These calculated values have been blurred a little, so none is exact

## h-boron nitride, silicon-for-boron substitution adjacent to an aluminum-for-boron substitution
approximate HSE06 results
association energy for Al$_{\mathrm{B}}^{0}$ + Si$_{\mathrm{B}}^{-1}$ → (Al$_{\mathrm{B}}$-Si$_{\mathrm{B}}$)$^{-1}$ (positive = bound): 1.08 eV

## 2H-molybdenum(IV) sulfide, oxygen-for-sulfur substitution adjacent to an oxygen-for-sulfur substitution
approximate HSE06 results
association energy for neutral pair from neutral constituents (positive = bound): 0.3 eV

## hafnium orthosilicate (HfSiO$_4$) [I4$_1$/amd], phosphorus-for-silicon substitution adjacent to a lanthanum-for-hafnium substitution
approximate HSE06 results
association energy for La$_{\mathrm{Hf}}^{-1}$ + P$_{\mathrm{Si}}^{+1}$ → (La$_{\mathrm{Hf}}$-P$_{\mathrm{Si}}$)$^{0}$ (positive = bound): 0.87 eV

## hexagonal gallium(III) nitride, vacancy on the nitrogen sublattice adjacent to an arsenic-for-nitrogen substitution
approximate HSE06 results
association energy for As$_{\mathrm{N}}^{0}$ + V$_{\mathrm{N}}^{+3}$ → (As$_{\mathrm{N}}$-V$_{\mathrm{N}}$)$^{+3}$ (positive = bound): 0.26 eV